Task: estimate the ML-r2SCAN+rVV10 result for 82.4ZrO₂·17.6Ta₂O₅ glass (remark: a learned potential made the glass).
Answer: average number of nearest neighbors per cation 6.4

Task: estimate the ML-r2SCAN+rVV10 result for amorphous Si62Ge30Sr8 oxide (remark: a learned potential made the glass).
Answer: average number of nearest neighbors per cation 4.3

Q: What does ML-r2SCAN+rVV10 give for 45.9In₂O₃·34.2Y₂O₃·19.8ZnO glass (remark: a learned potential made the glass)?
A: The average number of nearest neighbors per cation is 5.6.

Q: What does ML-r2SCAN+rVV10 give for amorphous Si48Cu30Nb22 oxide (remark: a learned potential made the glass)?
A: The average number of nearest neighbors per cation is 4.4.

Task: estimate the ML-r2SCAN+rVV10 result for 85.7TiO₂·14.3Nb₂O₅ glass (remark: a learned potential made the glass).
Answer: average number of nearest neighbors per cation 5.7

Task: estimate the ML-r2SCAN+rVV10 result for 71HfO₂·29GeO₂ glass (remark: a learned potential made the glass).
Answer: average number of nearest neighbors per cation 5.8

Task: estimate the ML-r2SCAN+rVV10 result for amorphous As86Ca14 oxide (remark: a learned potential made the glass).
Answer: average number of nearest neighbors per cation 4.6

Task: estimate the ML-r2SCAN+rVV10 result for amorphous Si0.66Zr0.19La0.15O0.75N0.78 (remark: a learned potential made the glass).
Answer: average number of nearest neighbors per cation 4.8